{"compound": "Tl₃Rh₂PtGa₃", "space_group": "P6̄2m", "method": "ML-r²SCAN", "lowest-energy plasmon [eV]": 13.1}
{"compound": "Tl4Pd9Se8", "space_group": "Aem2", "method": "ML-r²SCAN", "lowest-energy plasmon [eV]": 14.8}
{"compound": "Hf3SnC2", "space_group": "P63/mmc", "method": "ML-r²SCAN", "lowest-energy plasmon [eV]": 18.6}
{"compound": "Sc₄RhInMg₂", "space_group": "R3̄m", "method": "ML-r²SCAN", "lowest-energy plasmon [eV]": 12.7}
{"compound": "Sc₃Ge", "space_group": "Imma", "method": "ML-r²SCAN", "lowest-energy plasmon [eV]": 14.7}
{"compound": "Cu₅ZnGe", "space_group": "C2/c", "method": "ML-r²SCAN", "lowest-energy plasmon [eV]": 14.2}
{"compound": "Ca₂NiPd₃Ge₄", "space_group": "P4̄m2", "method": "ML-r²SCAN", "lowest-energy plasmon [eV]": 14.2}
{"compound": "Mg2TiTaN4", "space_group": "P2/m", "method": "ML-r²SCAN", "lowest-energy plasmon [eV]": 1.5}
{"compound": "U₃Ni₃Sb₄", "space_group": "P4/mbm", "method": "ML-r²SCAN", "lowest-energy plasmon [eV]": 16.2}
{"compound": "ZrRh2", "space_group": "Pnma", "method": "ML-r²SCAN", "lowest-energy plasmon [eV]": 11.2}
{"compound": "Sc₂ZrNiAg₂In₃", "space_group": "Amm2", "method": "ML-r²SCAN", "lowest-energy plasmon [eV]": 12.5}
{"compound": "Co₂NiSe₄", "space_group": "C2/m", "method": "ML-r²SCAN", "lowest-energy plasmon [eV]": 21.4}
{"compound": "Ti₃Nb₂Ta₃", "space_group": "P6̄2m", "method": "ML-r²SCAN", "lowest-energy plasmon [eV]": 13.5}
{"compound": "Sr₈In₂₈Ru₃₅Rh₃", "space_group": "P2₁", "method": "ML-r²SCAN", "lowest-energy plasmon [eV]": 13.1}
{"compound": "La2Rh4Ga3Al", "space_group": "P-4m2", "method": "ML-r²SCAN", "lowest-energy plasmon [eV]": 13.3}
{"compound": "AgSn₂", "space_group": "Cmcm", "method": "ML-r²SCAN", "lowest-energy plasmon [eV]": 12.4}
{"compound": "MoIn₆Fe₅", "space_group": "Cmmm", "method": "ML-r²SCAN", "lowest-energy plasmon [eV]": 13.7}
{"compound": "Hf₅Rh₆Pt", "space_group": "Immm", "method": "ML-r²SCAN", "lowest-energy plasmon [eV]": 12.3}
{"compound": "Y3MgN", "space_group": "Imma", "method": "ML-r²SCAN", "lowest-energy plasmon [eV]": 11.9}
{"compound": "Sc₄Pd₂CuAl", "space_group": "R3̄m", "method": "ML-r²SCAN", "lowest-energy plasmon [eV]": 12.8}
{"compound": "La₂Ru₃Zn", "space_group": "Ibam", "method": "ML-r²SCAN", "lowest-energy plasmon [eV]": 11.9}
{"compound": "Pt₅AuTe", "space_group": "P4/mmm", "method": "ML-r²SCAN", "lowest-energy plasmon [eV]": 23.6}
{"compound": "Mg₂TiAl₃Ga₃", "space_group": "P2/c", "method": "ML-r²SCAN", "lowest-energy plasmon [eV]": 14.6}
{"compound": "Ru3Rh5", "space_group": "P-6m2", "method": "ML-r²SCAN", "lowest-energy plasmon [eV]": 9.4}